Estimated by a model fitted to DFT

{"formula": "diamond cubic Si", "sg": "Fd-3m", "case": "Al_Si-Pd_Si complex", "xc": "ML-predicted HSE06", "binding energy of the +1 complex [eV]": 1.25}
{"formula": "monoclinic HfO2", "case": "missing O atom paired with an extra, interstitial K atom", "xc": "ML-estimated HSE06", "equilibrium binding energy at the conduction band's bottom [eV]": 1.29}
{"formula": "4H-SiC", "case": "S_C-Cr_i pair", "xc": "estimated HSE06", "binding energy in the neutral charge state [eV]": 1.19}
{"formula": "wurtzite GaN", "case": "gallium on the nitrogen site paired with a Cr_i interstitial", "xc": "surrogate HSE06", "binding energy for all-neutral constituents [eV]": 2.64}
{"formula": "α-Al2O3", "sg": "R-3c", "case": "Hf occupying one Al site next to one Br atom in place of a host O atom", "xc": "estimated HSE06", "binding energy of the complex formed via Br_O(+1) + Hf_Al(+1) → Br_O–Hf_Al(+2) [eV]": -0.39}
{"formula": "α-quartz SiO2", "case": "nearest-neighbor pair of substitutional iodine on the oxygen sublattice and fluorine at an oxygen site", "xc": "ML-HSE06", "binding energy when E_F lies at the conduction band's bottom [eV]": 1.23}
{"formula": "ZnO", "case": "pair made of a sulfur-on-oxygen substitution and an interstitial vanadium atom", "xc": "ML-HSE", "binding energy (EF at midgap, > 0 is attractive) [eV]": 0.08}
{"formula": "β-Ga2O3", "case": "1NN complex of C occupying one Ga site with W substituting for Ga", "xc": "estimated HSE06", "complex binding energy for total charge +4 [eV]": 0.02}
{"formula": "anatase TiO2", "sg": "I41/amd", "case": "La_Ti-Mg_Ti complex", "xc": "ML-predicted HSE06", "binding energy (positive if they attract) (Fermi level at the conduction band's bottom) [eV]": -0.13}
{"formula": "zinc-blende InP", "case": "F_P-I_P pair", "xc": "ML-estimated HSE06", "neutral complex dissociation energy [eV]": 0.77}
{"formula": "m-ZrO2", "case": "boron on the zirconium site paired with nitrogen replacing an oxygen atom", "xc": "ML-predicted HSE06", "binding energy with the Fermi level at mid-gap [eV]": 0.1}
{"formula": "zinc-blende GaAs", "case": "Be occupying one Ga site with Br on the As sublattice as its nearest neighbour", "xc": "ML-predicted HSE06", "energy released by the reaction Be_Ga(-1) + Br_As(0) → Be_Ga–Br_As(-1) [eV]": 0.44}
{"formula": "2H-WSe2", "sg": "P63/mmc", "case": "H_i-K_i complex", "xc": "estimated HSE06", "pair binding energy at total charge +2 [eV]": -0.3}
{"formula": "HfSiO4", "sg": "I41/amd", "case": "indium in place of one hafnium atom next to substitutional magnesium on the silicon sublattice", "xc": "surrogate HSE06", "pair binding energy for a Fermi level at the conduction band's bottom [eV]": -0.7}
{"formula": "InGaZnO4", "sg": "P2/m", "case": "complex of rhenium substituting for indium and a Co_i interstitial, an ordered alloy", "xc": "surrogate HSE06", "binding energy (positive if they attract) (Re_In(+2) + Co_i(+1) → Re_In–Co_i(+3)) [eV]": -0.56}
{"formula": "2H-WS₂", "case": "complex of a S vacancy defect and an interstitial vanadium atom", "xc": "ML-estimated HSE", "binding energy for EF at midgap (isolated defects minus complex) [eV]": 1.79}